Q: What does ML-r2SCAN shifted to the HSE06 gap give for Na<sub>2</sub>PdTe<sub>2</sub>O<sub>6</sub> (C2/m, #12)?
A: The direct-transition absorption coefficient α(589 nm) is 0 per μm.

Task: estimate the ML-r2SCAN shifted to the HSE06 gap result for Cs<sub>2</sub>OHBr (P2<sub>1</sub>/m, #11).
Answer: direct-transition absorption coefficient α(589 nm) 0 per μm